Values estimated by a neural network for known or invented materials

formula	space group	case	theory	remark	result
Sc2S3	Fddd	(111) surface	ML-r2SCAN+rVV10	-	ionisation energy 6.02 eV
P42/mnm ruthenium dioxide (100)/Ibam Ba2ZnBi2 (010)	-	-	ML-r2SCAN+rVV10 with HSE06 band edges	this method failed a lab check	barrier height ΦBn 0.39 eV